Machine-learning estimates, not calculations

ML-estimated HSE predicts that a nickel–silicon defect pair (Ni_i–Si_Hf) in polar orthorhombic hafnium dioxide (space group Pca2_1) has a pairing energy ((Si_Hf-Ni_i)[3-] formed from Si_Hf[2-] + Ni_i[1-], positive if bound) of 1.1 eV.